Surrogate-model predictions

Q: What does ML-predicted r2SCAN+rVV10 give for R-3m PtTe(0001) on Pnma PdSi(101)?
A: The work of separation per unit area is 1.16 J/m^2.

Task: estimate the ML-predicted r2SCAN+rVV10 result for Im-3m Ra(100) on Fd-3m YPt2(100).
Answer: work of separation per unit area 2.17 J/m^2